Estimates for ideal, clean interfaces

Q: What does ML-r2SCAN+rVV10 give for P63/mmc Ru(0001) on Cmcm Nb2B3(010)?
A: The interfacial work of separation is 4.92 J/m².

Q: What does ML-r2SCAN+rVV10 give for ytterbium(111)/zinc metavanadate (201) (remark: this method failed a lab check: work of separation)?
A: The interfacial work of separation is 3.42 J/m².

Task: estimate the ML-r2SCAN+rVV10 result for CuZn(110)/B-terminated magnesium diboride (10−14) (aluminium diboride structure) (remark: this method has passed no lab check, and failed one on pairs that react).
Answer: interfacial work of separation 2.1 J/m²

Task: estimate the ML-r2SCAN+rVV10 result for Fd-3m Si(111) on Cmcm Ca3VN3(010).
Answer: interfacial work of separation 1.83 J/m²

Task: estimate the ML-r2SCAN+rVV10 result for tin(100)/yttrium monosilicide (111) (CrB structure) (remark: this method has passed no lab check, and failed one on pairs that react).
Answer: interfacial work of separation 1.46 J/m²

Task: estimate the ML-r2SCAN+rVV10 result for LiPb(10-11)/calcium fluoride (110) (remark: this method failed a lab check: work of separation).
Answer: interfacial work of separation 0.87 J/m²

Q: What does ML-r2SCAN+rVV10 give for Ba<sub>3</sub>P<sub>2</sub>O<sub>8</sub>(0001)/ditellurium pentoxide (10-1)?
A: The interfacial work of separation is 0.38 J/m².

Task: estimate the ML-r2SCAN+rVV10 result for dirhodium phosphide (111)/Mn<sub>2</sub>Au(001).
Answer: interfacial work of separation 3.18 J/m²

Task: estimate the ML-r2SCAN+rVV10 result for Pnna SnWO4(010) on Pna21 ZnGeN2(010).
Answer: interfacial work of separation 1.1 J/m²

Q: What does ML-r2SCAN+rVV10 give for Nb<sub>5</sub>N<sub>6</sub>(0001)/AlTi<sub>4</sub>N<sub>3</sub>(0001)?
A: The interfacial work of separation is 2.39 J/m².

Q: What does ML-r2SCAN+rVV10 give for iron carbide (110)/HgIn(10-14)?
A: The interfacial work of separation is 1.79 J/m².

Task: estimate the ML-r2SCAN+rVV10 result for Fm-3m YSb(100) on P63/mmc LiO(10-12) (remark: this method failed a lab check: work of separation).
Answer: interfacial work of separation 1.79 J/m²

Q: What does ML-r2SCAN+rVV10 give for FeAl<sub>6</sub>(100)/SrMg<sub>2</sub>As<sub>2</sub>(10-11) (remark: this method failed a lab check: work of separation)?
A: The interfacial work of separation is 0.87 J/m².

Task: estimate the ML-r2SCAN+rVV10 result for tantalum nitride (11-20) [P-62m]/cobalt disilicide (110).
Answer: interfacial work of separation 2.34 J/m²

Q: What does ML-r2SCAN+rVV10 give for cobalt(0001)/zirconium disilicide (001) (C49 structure) (remark: this method has passed no lab check, and failed one on pairs that react)?
A: The interfacial work of separation is 3.65 J/m².

Q: What does ML-r2SCAN+rVV10 give for Ti<sub>2</sub>AlN(0001)/copper indium telluride (110) (remark: this method failed a lab check: work of separation)?
A: The interfacial work of separation is 2.62 J/m².